crystal & symmetry & case & functional & remark & result \\
\hline
monolayer MoTe$_{2}$/PdTe$_{2}$ & - & - & ML-r2SCAN+rVV10 & - & unrelaxed work of separation W$_{sep}$ 0.3 J/m² \\
monoclinic H$_{24}$C$_{17}$N$_{14}$ & No. 12 & - & ML-r2SCAN+rVV10 & - & effective mass of electrons 5 m_0 \\
amorphous La$_{19.2}$Ti$_{15.2}$Ta$_{1.8}$O$_{63.8}$ & - & - & ML-r2SCAN+rVV10 & a learned potential made the glass & mass density (ρ) 5.6 g/cc \\
orthorhombic Mo$_{2}$SiO$_{6}$ & No. 62 & temperature: 300 & ML-r²SCAN & - & isotopically pure average lattice thermal conductivity at 300 K (r2SCAN, BTE) 17 W/(m·K) \\